Values estimated by a neural network for materials that may not exist:

Compound; Symmetry; Case; Functional; Remark; Result
Ti2ON2(110); Iba2; -; ML-r2SCAN; -; surface formation energy 1.12 J/m2
InP/Al0.0625Ga0.9375Sb, strained to InP (001); -; -; ML-HSE06 + spin-orbit coupling; this method failed a lab check; valence band offset (InP relative to Al0.0625Ga0.9375Sb) -1.24 eV
Si3N4(10-10) (P31c) contacted by MgCu2(100) (Fd-3m); -; -; ML-r2SCAN+rVV10 with HSE06 band edges; this method failed a lab check; Schottky barrier height for electrons 3.78 eV
palladium(II) sulfide; P42/m; Ni_Pd, under the most favorable growth conditions for the defect; ML-r2SCAN with HSE06 band edges; further charges may be stable; midgap formation energy 0.09 eV
IrO2(110) (P42/mnm)/ZrH2(112) (I4/mmm), lattice match 3; -; -; ML-r2SCAN+rVV10; this method failed a lab check; work of separation W_sep 3.96 J/m2
Pb(111) on MgTiO3(0001) (ilmenite structure); -; -; ML-r2SCAN+rVV10 with HSE06 band edges; -; Schottky barrier height for electrons 1.84 eV
a-Si–Al–Zr–La–O–N (15.5 at.% Si, 9.6 at.% Al, 7.8 at.% Zr, 4.1 at.% La, 54.8 at.% O and 8.2 at.% N); -; -; ML-r2SCAN; a learned potential made the glass; zero-frequency dielectric constant 11.2
Sc4Ni2InAu; R-3m; -; ML-r2SCAN; -; formation enthalpy -0.52 eV/atom
HfPt2S6; C2/m; -; ML-HSE06; -; predicted E_gap 1.77 eV
V3MnO6; R-3; -; ML-G0W0 with spin-orbit coupling; -; predicted E_gap 0.93 eV
V-terminated SrVO3(001) (cubic perovskite structure)–NiAl(110) interface; -; -; ML-r2SCAN+rVV10; this method failed a lab check; work of separation W_sep 1.62 J/m2
Hg2Li2SSe2; R-3m; -; ML-r2SCAN+rVV10; -; bulk modulus K 38.1 GPa
Si0.03125Ge0.96875/Si0.9375Ge0.0625, strained to Ge (110); -; -; ML-HSE06 + spin-orbit coupling; this method failed a lab check; conduction band offset (Si0.9375Ge0.0625 relative to Si0.03125Ge0.96875) -0.42 eV
CdZnTe2(001)/Mg interface; -; -; ML-r2SCAN; -; interface energy E_int -0.44 J/m2
a-Al–Mg–P–O (25.9 at.% Al, 9.2 at.% Mg, 4.8 at.% P and 60.1 at.% O); -; -; ML-r2SCAN with HSE06's shift; "a learned potential made the glass; this method failed a lab check"; predicted optical gap E_opt from Tauc extrapolation 5.61 eV
BaZrO3/Sr0.5Pb0.5HfO3, strained to PrScO3 (001); -; -; an ML model of a dielectric-dependent hybrid + spin-orbit coupling; this method failed a lab check; conduction band offset (Sr0.5Pb0.5HfO3 relative to BaZrO3) 0.03 eV
AlAs0.25P0.75/AlAs0.3125P0.6875, strained to Al0.25Ga0.75As (110); -; -; ML-HSE06 + spin-orbit coupling; this method failed a lab check; conduction band offset (AlAs0.3125P0.6875 relative to AlAs0.25P0.75) 0.02 eV
Sc3Li2RbO6; P-3m1; -; ML-r2SCAN+rVV10; -; m_h 1.88 m₀
amorphous Al51Y30Fe19 oxide; -; -; ML-r2SCAN+rVV10; a learned potential made the glass; formation energy per atom -3.26 eV/atom
ordered Ga0.5Al1.5O3; R-3; C_O, under the most favorable growth conditions for the defect; ML-r2SCAN with HSE06 band edges; further charges may be stable; midgap formation energy 5.55 eV
SbGeTe3; P-31m; (10-13) surface; ML-r2SCAN+D4; -; ionization energy 4.93 eV
Re4Ca9Sr3Ge2O24; P-1; -; ML-PBEsol+U; -; static k value 19.5
La0.5Y0.5ScO3/LaGaO3 on PbSnO3(001); -; -; an ML model of a dielectric-dependent hybrid + spin-orbit coupling; this method failed a lab check; valence band offset (La0.5Y0.5ScO3 relative to LaGaO3) -0.09 eV
AuCuPd2Ti; P21/m; -; ML-r2SCAN; -; resistivity ρ at 300 K 25.4 uOhm cm
RuGa on InGaAs2(001); -; -; ML-r2SCAN; -; interface energy E_int 0.81 J/m2
Ge3Cr2MoO9(11-20); P63/mmc; from the bulk band edges; ML-HSE06; -; ionization energy 6.19 eV
Cu2Al2Ca2SrBa(100); P1; -; ML-r2SCAN+rVV10; -; surface formation energy 0.62 J/m2
P4/nbm BaAl2Te4(100) on Fm-3m Mg2Ge(111); -; -; ML-r2SCAN+rVV10 with HSE06 band edges; -; valence band offset (BaAl2Te4 relative to Mg2Ge) -2.14 eV
Al2MgSe4; R-3m; -; ML-HSE06+D3; -; formation enthalpy -1.11 eV/atom
NaSrCa3Co8GaSi7; I4mm; (100) surface; ML-r2SCAN+rVV10; -; surface formation energy 1.44 J/m2
K9Al6In26SnP35W(110); Cc; -; ML-r2SCAN; -; surface formation energy 0.57 J/m2
AuCuGa2In2Sr2; Amm2; -; ML-r2SCAN; -; rigidity modulus 29.1 GPa